Properties predicted by machine learning (not first-principles results):

formula & symmetry & system & theory & remark & result \\
\hline
RbSn2Sr2Mg2H5S4 & Ccce, orthorhombic & - & ML-hybrid DFT (HSE06) & - & predicted energy gap 2.36 eV \\
Cd5Si6Ge4O25 & P-1, triclinic & O vacancy defect (Vac_O) & ML-hybrid DFT (HSE06) & further charges may be stable & ε(0/−1) − Ev 4.54 eV \\
ErS contact on O-terminated diamond(110) & - & - & ML-r²SCAN with HSE06 band edges & this method failed a lab check; 4f levels left out & φBn 3.76 eV \\
Ca3MgSn & Pmmn, orthorhombic & - & ML-DFT (r2SCAN) & - & K0 29.7 GPa \\